# Estimates from a network trained on simulations for known or invented materials

Ta12Fe3S17 (space group I4/mcm, No. 140) by ML-HSE06 => estimated Eg 0.00 eV
C8H4CuN2O4 (space group Pnma, No. 62) by ML-HSE06 => estimated Eg 3.55 eV
Ba3Al2N4 (space group C2/c, No. 15) by ML-HSE06 => estimated Eg 2.53 eV
PaLiNi4C6O6F26 (space group P1, No. 1) by ML-HSE06 => estimated Eg 4.34 eV
CaTaN2 (space group Cmce, No. 64) by ML-HSE06 => estimated Eg 0.00 eV
SmHfTaO6 (space group P212121) by ML-HSE06 (remark: 4f levels left out) => estimated Eg 5.89 eV
CaSn2O5 (space group P4_2/mnm, No. 136) by ML-HSE06 => estimated Eg 3.27 eV
Rb2BeTe2 (space group Ibam, No. 72) by ML-HSE06 => estimated Eg 3.25 eV
Ca24Ru5PtO36 (space group P-1, No. 2) by ML-HSE06 => estimated Eg 1.39 eV
Gd2(CN2)3 (space group R-3c, No. 167) by ML-HSE06 => estimated Eg 5.14 eV
Pd(IrF6)2 (space group P-4m2) by ML-HSE06+D3 => estimated Eg 1.74 eV
MgZn4S5 (space group Cmcm, No. 63) by ML-HSE06 => estimated Eg 3.50 eV
Y6CTe3Se2 (space group C2/m, No. 12) by ML-HSE06 => estimated Eg 0.00 eV
CaIn2Te2Se2 (space group R-3m) by ML-HSE06+D3 => estimated Eg 1.79 eV
C9H11ClN6Se2 (space group P21) by ML-HSE06 => estimated Eg 3.17 eV
BaCu2F2 (space group Pnma, No. 62) by ML-DD-r²SCANH with spin-orbit coupling => estimated Eg 1.53 eV
K4CuHg2F10 (space group I4/mmm, No. 139) by ML-HSE06 => estimated Eg 3.07 eV
FeF6Se (space group P4/mmm) by ML-HSE06 => estimated Eg 3.38 eV
ZnGa2SnAs4 (space group I-4, No. 82) by ML-GW (G₀W₀@r²SCAN) => estimated Eg 0.98 eV
Ni4(BH4)(BO3)2F (space group C2/c) by ML-HSE06 => estimated Eg 4.55 eV
CaLa2YSe4 (space group P2/m) by ML-HSE06 => estimated Eg 0.00 eV
LiInF4 (space group I41/a) by an ML model of an optimally tuned hybrid with spin-orbit coupling => estimated Eg 9.65 eV
Rb2CdSnBr6 (space group Aea2, No. 41) by ML-HSE06 => estimated Eg 2.53 eV
Sr2Fe2Bi7Te4Rh13 (space group P3m1) by ML-HSE06 => estimated Eg 0.00 eV
Sr2Sn3Se5 (space group C2) by ML-HSE06 => estimated Eg 1.32 eV
Ra8Pa3RuF44 (space group P1, No. 1) by ML-HSE06 => estimated Eg 2.77 eV
SrAg2HfF8 (space group C2/m, No. 12) by ML-HSE06 => estimated Eg 4.41 eV
K2GdF6 (space group P-62m, No. 189) by ML-HSE06 => estimated Eg 0.00 eV
Cs3RbAg2P2 (space group Pm) by ML-GW (G₀W₀@r²SCAN) => estimated Eg 1.84 eV
Li2Fe4WO8 (space group Ia-3, No. 206) by ML-HSE06 => estimated Eg 1.85 eV
Lu7BiO12 (space group P3m1, No. 156) by ML-HSE06 => estimated Eg 3.94 eV
C24H24FeF6O2S2 (space group P-1, No. 2) by ML-HSE06 => estimated Eg 3.92 eV